# A fitted model's guesses for possibly hypothetical materials (not simulated directly)

CaZn2(AsO4)2 in P21/c | ML-HSE | calculated density: 3.95 g/cm³